Estimated by a model fitted to DFT

{"formula": "monoclinic HfO2", "sg": "P21/c", "case": "W on Hf's site next to W on Hf's site", "xc": "ML-predicted HSE06", "binding energy (positive if they attract) (W_Hf(0) + W_Hf(+1) → W_Hf–W_Hf(+1)) [eV]": 0.27}
{"formula": "diamond-cubic germanium", "sg": "Fd-3m", "case": "Pt_Ge-Mnᵢ pair", "xc": "estimated HSE06", "binding energy (positive if they attract) (Pt_Ge(-1) + Mn_i(0) → Pt_Ge–Mn_i(-1)) [eV]": 1.31}
{"formula": "4H-carborundum", "case": "Te_Si-V_Si pair", "xc": "ML-HSE06", "binding energy (positive if they attract) (Te_Si(+2) + v_Si(0) → Te_Si–v_Si(+2)) [eV]": 0.45}
{"formula": "zinc-blende gallium(III) antimonide", "sg": "F-43m", "case": "Cu_Ga-Te_Sb pair", "xc": "estimated HSE06", "binding energy (positive if they attract) (Cu_Ga(-2) + Te_Sb(+1) → Cu_Ga–Te_Sb(-1)) [eV]": 0.7}
{"formula": "alpha-SnO", "sg": "P4/nmm", "case": "Mg on Sn's site next to a vacancy of Sn", "xc": "estimated HSE06", "binding energy (positive if they attract) (between neutral defects) [eV]": 0.44}
{"formula": "θ-aluminum(III) oxide", "case": "Ta diffusing interstitially, 1+ charge state", "xc": "ML-estimated HSE06", "migration barrier [eV]": 0.93}
{"formula": "alpha-calcium difluoride", "case": "Li_Ca-N_F pair", "xc": "surrogate HSE06", "binding energy (positive if they attract) (Li_Ca(-1) + N_F(+2) → Li_Ca–N_F(+1)) [eV]": 2.3}
{"formula": "zinc-blende gallium monoarsenide", "case": "F_As-Nb_Ga pair", "xc": "ML-predicted HSE06", "binding energy (positive if they attract) (F_As(-2) + Nb_Ga(0) → F_As–Nb_Ga(-2)) [eV]": 1.14}
{"formula": "bixbyite diindium trioxide", "sg": "Ia-3", "case": "Cu_In-F_O pair", "xc": "ML-predicted HSE06", "binding energy (positive if they attract) (Cu_In(0) + F_O(+1) → Cu_In–F_O(+1)) [eV]": 0.41}
{"formula": "β-trisilicon tetranitride", "case": "Si_N-Sn_Si pair", "xc": "ML-predicted HSE06", "binding energy (positive if they attract) (between neutral defects) [eV]": 1.7}
{"formula": "α-quartz germanium(IV) oxide", "case": "Mg_Ge-P_O pair", "xc": "estimated HSE06", "binding energy (positive if they attract) (Mg_Ge(-1) + P_O(0) → Mg_Ge–P_O(-1)) [eV]": 2.58}
{"formula": "ZrSiO4", "sg": "I41/amd", "case": "In on Zr's site next to Te on O's site", "xc": "surrogate HSE06", "remark": "shallow levels aren't counted", "transition level above valence band (0/-1) [eV]": 2.18}
{"formula": "zinc-blende Si₀.₅Ge₀.₅", "case": "Pt_Si-Nᵢ pair, ordered alloy", "xc": "estimated HSE06", "binding energy (positive if they attract) (between neutral defects) [eV]": 0.8}
{"formula": "diamond cubic elemental silicon", "sg": "Fd-3m", "case": "substitutional In next to interstitial vanadium", "xc": "surrogate HSE06", "binding energy (positive if they attract) (In_Si(-1) + vanadium_i(+2) → In_Si–vanadium_i(+1)) [eV]": 1.12}
{"formula": "zircon-type hafnium(IV) silicate", "case": "P_O-Niᵢ pair", "xc": "surrogate HSE06", "remark": "shallow levels aren't counted", "transition level above valence band (+7/+5) [eV]": 0.99}
{"formula": "2H-moly disulfide", "case": "N_S-Y_Mo pair", "xc": "ML-HSE06", "remark": "shallow levels aren't counted", "transition level above valence band (-2/-3) [eV]": 1.31}